Estimated by a model fitted to DFT

Calculations on an anti-ThCr2Si2-type Gd₂BiO₂(101)/tetragonal tungsten disilicide (110) junction with ML-r²SCAN+rVV10 yield an ideal work of separation (W_sep) of 1.66 J/m^2.
Calculations on a cubic scandium monosulfide (100)/tetragonal strontium peroxide (001) junction with ML-r²SCAN+rVV10 (remark: this method failed a lab check: work of separation) yield an ideal work of separation (W_sep) of 4.42 J/m^2.
Calculations on a trigonal tantalum hemicarbide (0001)/delafossite PtCoO₂(01-12) junction with ML-r²SCAN+rVV10 yield an ideal work of separation (W_sep) of 4.39 J/m^2.
Calculations on a cubic Ta₃Al₂C(100)/cubic lutetium titanate (100) junction with ML-r²SCAN+rVV10 (remark: this method failed a lab check: work of separation) yield an ideal work of separation (W_sep) of 2.09 J/m^2.
With ML-r²SCAN+rVV10, we obtain for a trigonal titanium diselenide (0001)/rhombohedral thallium bismuth sulfide (0001) junction (remark: this method failed a lab check: work of separation) an ideal work of separation (W_sep) of 0.27 J/m^2.
Calculations on B-terminated zirconium diboride (0001) covered by indium(101) with ML-r²SCAN+rVV10 (remark: this method has passed no lab check, and failed one on pairs that react) yield a separation work of 2.45 J/m^2.
Calculations on a tetragonal yttrium disilicide (001)/tetragonal K₂HgO₂(001) junction with ML-r²SCAN+rVV10 (remark: this method failed a lab check: work of separation) yield an ideal work of separation (W_sep) of 1.43 J/m^2.
Calculations on a cubic ZrIr₃(100)/cubic platinum diphosphide (110) junction with ML-r²SCAN+rVV10 (remark: this method failed a lab check: work of separation) yield an ideal work of separation (W_sep) of 4.25 J/m^2.
Calculations on a rhombohedral PdCoO₂(0001)/hexagonal chromium aluminum carbide (0001) junction with ML-r²SCAN+rVV10 yield an ideal work of separation (W_sep) of 6.7 J/m^2.
With ML-r²SCAN+rVV10, we obtain for P-6m2 TaN(11-20) on Fd-3m YNi2(111) an ideal work of separation (W_sep) of 3.67 J/m^2.
Calculations on a D03 LaMg₃(111)/orthorhombic gadolinium aluminate (110) junction with ML-r²SCAN+rVV10 (remark: this method failed a lab check: work of separation) yield an ideal work of separation (W_sep) of 1.86 J/m^2.
With ML-r²SCAN+rVV10, we obtain for Fm-3m Cu(111) on Pbcn AlTaO4(010) (remark: this method failed a lab check: work of separation) an ideal work of separation (W_sep) of 1 J/m^2.
With ML-r²SCAN+rVV10, we obtain for Na(110) on LiAlO2(100) (γ-LiAlO2 structure) (remark: this method failed a lab check: a work of adhesion's change between two substrates) a separation work of 0.31 J/m^2.
Calculations on Cmcm ScSi(010) on R-3m RbYS2(10-14) with ML-r²SCAN+rVV10 (remark: this method failed a lab check: work of separation) yield an ideal work of separation (W_sep) of 0.99 J/m^2.
Calculations on a cubic copper(I) iodide (110)/rhombohedral alumina(0001) junction with ML-r²SCAN+rVV10 yield an ideal work of separation (W_sep) of 0.36 J/m^2.
With ML-r²SCAN+rVV10, we obtain for an orthorhombic CaTi₂O₄(001)/tetragonal Nb₅Ge₃(110) junction an ideal work of separation (W_sep) of 2.56 J/m^2.